{"formula": "La₂Ti₁₀C₂NO₂", "sg": "P2/m", "xc": "ML-r2SCAN", "plasma frequency [eV]": 2.31}
{"formula": "YAgFe₂Al", "sg": "I4̄m2", "xc": "ML-r2SCAN", "plasma frequency [eV]": 3.31}
{"formula": "YSc₂Cu₄V₂Si₂", "sg": "Immm", "xc": "ML-r2SCAN", "plasma frequency [eV]": 2.02}
{"formula": "La₂MgNi₂Ge₃", "sg": "Cm", "xc": "ML-r2SCAN", "plasma frequency [eV]": 2.85}
{"formula": "Ra₂Yb(BO₃)₂", "sg": "C2/m", "xc": "ML-r2SCAN", "plasma frequency [eV]": 0.54}
{"formula": "RhIrCu₂", "sg": "P4/nmm", "xc": "ML-r2SCAN", "plasma frequency [eV]": 5.20}
{"formula": "K₂Ti₁₆Al₄SnSb₃", "sg": "P1", "xc": "ML-r2SCAN", "plasma frequency [eV]": 1.31}
{"formula": "Ba₃Si₂₀C₈", "sg": "P6₃/mmc", "xc": "ML-r2SCAN", "plasma frequency [eV]": 1.74}
{"formula": "Sc₂Pd₃In₂", "sg": "R3̄m", "xc": "ML-r2SCAN", "plasma frequency [eV]": 3.70}
{"formula": "Hf6AlP2", "sg": "P-62m", "xc": "ML-r2SCAN", "plasma frequency [eV]": 2.29}
{"formula": "CeNi₂SnSb", "sg": "P4/nmm", "xc": "ML-r2SCAN", "plasma frequency [eV]": 3.25}
{"formula": "SrIrPdAu5", "sg": "Imm2", "xc": "ML-r2SCAN", "plasma frequency [eV]": 3.70}
{"formula": "Sc₂PtCu", "sg": "P4/mmm", "xc": "ML-r2SCAN+rVV10", "plasma frequency [eV]": 5.72}
{"formula": "Sc2HfVN4", "sg": "P2/m", "xc": "ML-r2SCAN", "plasma frequency [eV]": 2.55}
{"formula": "LaScSiS", "sg": "P4/mmm", "xc": "ML-r2SCAN", "plasma frequency [eV]": 2.39}
{"formula": "Ba₃La₃MgTe₈", "sg": "R3̄m", "xc": "ML-r2SCAN+rVV10", "plasma frequency [eV]": 1.88}
{"formula": "SrCaLaO₄", "sg": "I4mm", "xc": "ML-r2SCAN+U", "plasma frequency [eV]": 1.55}
{"formula": "Ca₂Ga₂Al", "sg": "C2/m", "xc": "ML-r2SCAN", "plasma frequency [eV]": 3.02}
{"formula": "La4Pt4Mg", "sg": "P31m", "xc": "ML-r2SCAN", "plasma frequency [eV]": 2.80}
{"formula": "Cr2Ni5Ru", "sg": "Immm", "xc": "ML-r2SCAN", "plasma frequency [eV]": 3.90}
{"formula": "Y₂CuSn₂IrPd₂", "sg": "F4̄3m", "xc": "ML-r2SCAN", "unscreened plasma frequency ωp from the r²SCAN functional [eV]": 4.85}
{"formula": "NbNi2Zn2", "sg": "Cmmm", "xc": "ML-r2SCAN", "plasma frequency [eV]": 5.52}
{"formula": "Ni₆IrPt", "sg": "P4/mmm", "xc": "ML-r2SCAN", "plasma frequency [eV]": 5.72}
{"formula": "Tb₂TaMn₅B₂", "sg": "P4/mbm", "xc": "ML-r2SCAN", "plasma frequency [eV]": 2.77}